Estimated by a model fitted to DFT

{"formula": "beta-Ga2O3", "sg": "C2/m", "case": "Ag at a Ga site next to substitutional In on the Ga sublattice", "xc": "ML-predicted HSE06", "remark": "shallow levels aren't counted", "E(+2/+1) − E_VBM [eV]": 0.18}
{"formula": "In2O3", "sg": "Ia-3", "case": "C in interstitial configuration with charge +2, bixbyite", "xc": "ML-predicted HSE06", "migration energy [eV]": 1.68}
{"formula": "α-quartz SiO2", "case": "Ag at a site normally held by Si as a nearest neighbour of Ge at a site normally held by Si", "xc": "ML-predicted HSE06", "binding energy (Fermi level at mid-gap) [eV]": 0.14}
{"formula": "zinc-blende SiGe", "sg": "F-43m", "case": "vacancy on the Si sublattice as a nearest neighbour of one N atom in an interstitial position, an ordered alloy", "xc": "ML-predicted HSE06", "remark": "shallow levels aren't counted", "-1/-2 level relative to the VBM [eV]": 0.98}
{"formula": "InP", "case": "-2 state of S interstitial, zinc-blende", "xc": "ML-predicted r2SCAN", "rate-limiting migration barrier [eV]": 1.12}
{"formula": "Si3N4", "sg": "P63/m", "case": "migration of interstitial Ti, β-phase, charge 0", "xc": "ML-estimated r2SCAN", "energy barrier for diffusion (excluding formation) [eV]": 0.58}
{"formula": "ferroelectric orthorhombic HfO2", "case": "Ca replacing a Hf atom paired with N at an O site", "xc": "ML-predicted HSE06", "binding energy (positive if they attract) (Ca_Hf(-1) + N_O(+3) → Ca_Hf–N_O(+2)) [eV]": 2.27}
{"formula": "cuprite (Cu2O)", "case": "Ca_Cu-Mg_Cu complex", "xc": "surrogate HSE06", "remark": "shallow levels aren't counted", "+2/0 thermodynamic level (from VBM) [eV]": 1.2}
{"formula": "C", "sg": "Fd-3m", "case": "complex of a selenium atom occupying a carbon site and substitutional yttrium on the carbon sublattice", "xc": "estimated HSE06", "binding energy (positive if they attract) (Se_C(+1) + Y_C(-1) → Se_C–Y_C(0)) [eV]": 2.34}
{"formula": "Si", "sg": "Fd-3m", "case": "Ni_Si + V_Si complex, q = 0, diamond-cubic", "xc": "ML-HSE06", "activation energy for migration [eV]": 1.27}
{"formula": "α-Al2O3", "case": "Zn in place of one Al atom paired with interstitial C", "xc": "surrogate HSE06", "energy gain upon Zn_Al(-1) + C_i(+1) → Zn_Al–C_i(0) [eV]": 0.81}
{"formula": "litharge-type SnO", "case": "substitutional As on the Sn site adjacent to substitutional C on the O site", "xc": "ML-HSE06", "binding energy (positive if they attract) (between neutral defects) [eV]": 0.89}
{"formula": "sinoite (Si2N2O)", "case": "Te on N's site next to interstitial Li", "xc": "ML-estimated HSE06", "remark": "shallow levels aren't counted", "thermodynamic charge transition level (+2/0) from the valence band [eV]": 3.7}
{"formula": "c-BN", "case": "substitutional Sb on the B site in the first coordination shell of Ca substituting for B", "xc": "estimated HSE06", "remark": "shallow levels aren't counted", "ε(+2/+1) referenced to the valence band edge [eV]": 0.3}
{"formula": "SiC", "case": "Bi(Si) diffusing via V(Si) with charge 0, 4H", "xc": "ML-predicted HSE06", "energy barrier for diffusion (excluding formation) [eV]": 5.68}
{"formula": "alpha-GaN", "case": "nearest-neighbor pair of tin on the gallium site and lithium in place of one gallium atom", "xc": "ML-estimated HSE06", "remark": "shallow levels aren't counted", "ε(+1/0) − E_V [eV]": 0.22}